Formula  Space group  Theory  Remark  Result
NiC4  C2/m, No. 12  ML-r2SCAN+rVV10  -  mass density 3.86 g/cm^3
ZnNi2P  Pnma  ML-DFT-r2SCAN  -  CIE L* 75.3
Au8Si  Immm, No. 71  ML-DFT-r2SCAN  -  bandgap calculated with spin–orbit coupling (SOC) 0.00 eV
Sc3Te  P21/m, No. 11  ML-DFT-r2SCAN  probably metallic, and in good metals electrons carry most of the heat  glass limit of κ_lat 0.721 W/m-K